{"compound": "amorphous Si55Co23Zn22 oxynitride with 12% N", "method": "ML-r2SCAN+rVV10", "remark": "a learned potential made the glass", "modulus of elasticity in tension [GPa]": 85}
{"compound": "amorphous W72N15B13", "method": "ML-r²SCAN", "remark": "a learned potential made the glass; the modulus is about 15% above a fully relaxed glass's", "modulus of elasticity in tension [GPa]": 251}
{"compound": "amorphous Ta₂O₅-Al₂O₃-ZrO₂ (molar ratio 31.2:28.8:40)", "method": "ML-r2SCAN+rVV10", "remark": "a learned potential made the glass", "modulus of elasticity in tension [GPa]": 119}
{"compound": "amorphous Ge39Hf25S36", "method": "ML-r2SCAN+rVV10", "remark": "a learned potential made the glass", "modulus of elasticity in tension [GPa]": 72}
{"compound": "amorphous Co₅₈B₂₉Ta₁₃", "method": "ML-r²SCAN", "remark": "a learned potential made the glass; the modulus is about 15% above a fully relaxed glass's", "modulus of elasticity in tension [GPa]": 215}
{"compound": "amorphous B₃₄Mo₃₃Zr₂₃Te₁₀", "method": "ML-r²SCAN", "remark": "a learned potential made the glass; the modulus is about 15% above a fully relaxed glass's", "modulus of elasticity in tension [GPa]": 152}
{"compound": "amorphous Se61Nb33Si6 oxide", "method": "ML-r2SCAN+rVV10", "remark": "a learned potential made the glass", "modulus of elasticity in tension [GPa]": 49.1}
{"compound": "amorphous HfO₂-B₂O₃-MgO (molar ratio 57.8:15.6:26.6)", "method": "ML-r2SCAN+rVV10", "remark": "a learned potential made the glass", "modulus of elasticity in tension [GPa]": 124}
{"compound": "amorphous TiO₂-TeO₂-ZrO₂ (molar ratio 61:25:14)", "method": "ML-r2SCAN+rVV10", "remark": "a learned potential made the glass", "modulus of elasticity in tension [GPa]": 92}
{"compound": "amorphous Al₂O₃-Bi₂O₃ (molar ratio 59:41)", "method": "ML-r2SCAN+rVV10", "remark": "a learned potential made the glass", "modulus of elasticity in tension [GPa]": 84}
{"compound": "amorphous Al74Zr16Nb10 oxide", "method": "ML-r2SCAN+rVV10", "remark": "a learned potential made the glass", "modulus of elasticity in tension [GPa]": 148}
{"compound": "amorphous SiO₂-BaO-Nb₂O₅ (molar ratio 64.2:32.1:3.6)", "method": "ML-r2SCAN+rVV10", "remark": "a learned potential made the glass", "modulus of elasticity in tension [GPa]": 54}
{"compound": "amorphous In₃₆Se₃₃Si₃₁", "method": "ML-r2SCAN+rVV10", "remark": "a learned potential made the glass", "modulus of elasticity in tension [GPa]": 45.5}
{"compound": "amorphous Al85Ge15 oxide", "method": "ML-r2SCAN+rVV10", "remark": "a learned potential made the glass", "modulus of elasticity in tension [GPa]": 153}
{"compound": "amorphous CaO-Al₂O₃-Nb₂O₅ (molar ratio 77.3:20.2:2.5)", "method": "ML-r2SCAN+rVV10", "remark": "a learned potential made the glass", "modulus of elasticity in tension [GPa]": 83}
{"compound": "amorphous Ga₂O₃-TiO₂-ZnO (molar ratio 29.9:37.7:32.5)", "method": "ML-r2SCAN+rVV10", "remark": "a learned potential made the glass", "modulus of elasticity in tension [GPa]": 104}